ML-DFT-r2SCAN gives crystalline Pt₃Os on an a-Al₂O₃ substrate, with 7 O/nm² at the interface (remark: a learned potential made the glass; this method failed a lab check) an effective work function of 6.49 eV.